# ML estimates for materials that may not exist

Formula & Symmetry & Functional & Interband ε2 (1 eV) \\
\hline
Zr$_{4}$NbS$_{5}$ & I4/mmm & ML-r2SCAN & 30.8 \\
Pb2HfZn5 & I4/mmm & ML-r2SCAN & 45.9 \\
Mg2NiSn4 & R-3m & ML-r2SCAN & 40.5 \\
CuPd$_{3}$GaAl & P2$_{1}$/m & ML-r2SCAN & 25.9 \\
Ba$_{2}$Pt$_{3}$GaGe$_{4}$ & P$\bar{4}$m2 & ML-r2SCAN & 27.6 \\
HfCu$_{2}$Ga$_{5}$ & C2/m & ML-r2SCAN & 43.7 \\
LaMg$_{5}$P$_{4}$ & P$\bar{3}$m1 & ML-r2SCAN & 1.91 \\
La$_{2}$ScGe$_{3}$Sn$_{4}$ & P$\bar{4}$m2 & ML-r2SCAN & 43.9 \\
Ti$_{5}$Pt$_{2}$Bi & I4/mcm & ML-r2SCAN & 40.4 \\
ZrPd$_{9}$Ga$_{2}$ & P4/mmm & ML-r2SCAN & 30.1 \\
ZrTi2Sb3 & I-42d & ML-r2SCAN & 27.4 \\
Ga$_{9}$Co$_{2}$Pd$_{4}$Pt$_{3}$ & P4/mmm & ML-r2SCAN & 20.9 \\
Sr$_{2}$PdGa$_{3}$ & Pmm2 & ML-r2SCAN & 23.9 \\
ScAlIrGa & P4mm & ML-r2SCAN & 20.9 \\
AlRhGeN & P4/nmm & ML-r2SCAN & 9.5 \\
MoPdPt & Imm2 & ML-r2SCAN & 42.0 \\
Ac$_{3}$Yb$_{3}$ScS$_{8}$ & C2/m & ML-r2SCAN & 5.46 \\
PdPt$_{2}$Au & R$\bar{3}$m & ML-r2SCAN & 44.9 \\
Al3Zn4InAg3Sb & Immm & ML-r2SCAN & 68 \\
Ca$_{2}$Ni$_{3}$Al$_{9}$ & Cmcm & ML-r2SCAN & 22.0 \\
tetragonal HoPd4As2 (holmium palladium arsenide) & #136 & ML-r2SCAN & 36.5 \\
ordered Mg$_{0.6}$Zn$_{0.4}$ & Immm & ML-r2SCAN & 45.5 \\
SrSi$_{3}$Ni$_{4}$ & P4/mmm & ML-r2SCAN & 25.9 \\
Ti$_{2}$AlGe$_{3}$ & Amm2 & ML-r2SCAN & 27.9 \\
Mg2Au & P-62m & ML-r2SCAN & 48.8 \\
tetragonal intermetallic DyPt3Ga4 & #123 & ML-r2SCAN & 32.2 \\
La2PdAu3 & Pmm2 & ML-r2SCAN & 27.8 \\
Zr$_{18}$Cu$_{15}$RuRh$_{2}$ & Cmmm & ML-r2SCAN & 43.8 \\
Ti4MnGa3 & Pmm2 & ML-r2SCAN & 31.7 \\
Al6Zn3InRh5 & C2/m & ML-r2SCAN & 29.3 \\
Cr$_{5}$Pd$_{3}$ & P6$_{3}$/mcm & ML-r2SCAN & 37.5 \\
HfRuGe & Cm & ML-r2SCAN & 24.3 \\